A fitted model's guesses for materials that may not exist:

ML-r2SCAN predicts that hexagonal La3Zr [P-6m2, no. 187] has an ωp of 3.2 eV. ML-r2SCAN predicts that WNi3Cu2 [Pmmn] has an ωp of 3.8 eV. ML-r2SCAN+rVV10 predicts that monoclinic La2TiTe [P2/m, no. 10] has an ωp of 1.7 eV. ML-r2SCAN predicts that orthorhombic In4Ge3Pt [Pmmm, no. 47] has an ωp of 6.3 eV. ML-r2SCAN gives rhombohedral MgZn3Fe8 [R3m, no. 160] an ωp of 4.9 eV. ML-r2SCAN gives PdFe2Be2 [I4/mmm] an ωp of 5.8 eV. ML-r2SCAN predicts that hexagonal Zr4AuC3 [P63/mmc, no. 194] has an ωp of 3.1 eV. ML-r2SCAN predicts that monoclinic Ca6GaGe3 [P21/m, no. 11] has an ωp of 1.4 eV.